HfMg<sub>2</sub>Ti<sub>2</sub>Nb<sub>3</sub> in #47 by ML-r²SCAN => plasma frequency 3.05 eV
Ba<sub>14</sub>Sm<sub>3</sub>In<sub>3</sub>O<sub>4</sub> in #65 by ML-r2SCAN+rVV10 => plasma frequency 1.36 eV